# Surrogate-model predictions for materials that may not exist

- monoclinic CaMg14MnO16 (calcium magnesium manganese oxide) (P2_1, monoclinic): ML-r2SCAN+U shear elastic modulus 117 GPa
- BiHf on top of amorphous ZrO2: ML-r2SCAN (remark: a learned potential made the glass; this method failed a lab check) Φm,eff 3.67 eV
- amorphous Ge15As7Te61Se17: an ML model of a learned potential ρ_mass 5.13 g cm⁻³
- monoclinic Al2Ge2O7 (C2/c, monoclinic): ML-HSE06 predicted VBM–CBM gap 5.74 eV
- amorphous B0.41Al0.33Si0.26O0.389N0.827: ML-r2SCAN (remark: a learned potential made the glass) static relative permittivity 7.6
- orthorhombic Sn3LiN (tin lithium nitride) (Cmcm, orthorhombic), (010) face: an ML model of the study of adsorption in HSE06+D4 (starting from r2SCAN's structures) H adsorption energy (HSE06+D4) 0.04 eV
- GaAsSb (68.75% Sb)/Zn0.5Mg0.5Se0.6875Te0.3125 heterojunction grown on In0.0625Ga0.9375As(001): ML-HSE06+SOC (remark: this method failed a lab check) band offset VBM(GaAs0.3125Sb0.6875) − VBM(Zn0.5Mg0.5Se0.6875Te0.3125) 1.47 eV
- amorphous Ge76Al18Zr6 oxynitride with 43% N: ML-r2SCAN with HSE06's shift (remark: a learned potential made the glass; this method failed a lab check) predicted E_Tauc 3.56 eV